At the ML-r²SCAN level, Ce2WC2 in P21/c shows a plasma frequency of 1.37 eV.

According to ML-r²SCAN, Sc6InGa2 in Immm has a plasma frequency of 1.40 eV.

According to ML-r²SCAN, Ta7Ti2FeSn2 in R-3m has a plasma frequency of 2.34 eV.

At the ML-r2SCAN+rVV10 level, PtRhTe2 in R3m shows a plasma frequency of 5.28 eV.

At the ML-r2SCAN+rVV10 level, AgSe in Cmcm shows a plasma frequency of 3.81 eV.

According to ML-r²SCAN, VBe2C2 in P63/mmc has a plasma frequency of 3.87 eV.

According to ML-r2SCAN+rVV10, Y12AgBi4Rh in Cmcm has a plasma frequency of 1.70 eV.

According to ML-r²SCAN, BaSi2Ag9Pd3 in Imm2 has a plasma energy in r2SCAN of 4.12 eV.

At the ML-r²SCAN level, LaPtCuGe2 in I-4m2 shows a plasma frequency of 5.18 eV.

According to ML-r²SCAN, Cr2Ru5SiB2 in P4/mbm has a plasma frequency of 2.68 eV.

At the ML-r²SCAN level, OPdNi4 in Cmcm shows a plasma frequency of 3.35 eV.

According to ML-r²SCAN, YPtSi3 in P2/m has a plasma frequency of 3.89 eV.

According to ML-r²SCAN, Ba2Al7Sn in P-4m2 has a plasma frequency of 4.15 eV.

According to ML-r²SCAN, YbCu2 in Fd-3m has a plasma frequency of 3.86 eV.

At the ML-r²SCAN level, VMnPd3 in C2/c shows a plasma frequency of 2.64 eV.

At the ML-r²SCAN level, Mo2O3Ir4 in C2/m shows a plasma frequency of 3.74 eV.

At the ML-r²SCAN level, Fe5Ni2Ta in I4/mmm shows a plasma frequency of 4.02 eV.

At the ML-r²SCAN level, Ta5MnNi4 in P4/mmm shows a plasma frequency of 4.67 eV.

At the ML-r²SCAN level, La4InZn2Ga in R-3m shows a plasma frequency of 2.76 eV.

At the ML-r²SCAN level, SrPd5Bi2 in Immm shows a plasma frequency of 3.74 eV.

According to ML-r²SCAN, Ca2Rh5GaS2 in P4/mbm has a plasma frequency of 3.01 eV.

At the ML-r²SCAN level, HfTi5Rh6 in Immm shows a plasma frequency of 3.38 eV.

At the ML-r²SCAN level, Ca3YZn2P6 in C2/m shows a plasma frequency of 2.83 eV.

At the ML-r2SCAN+rVV10 level, NiPd3Sb12 in R-3 shows a plasma frequency of 3.15 eV.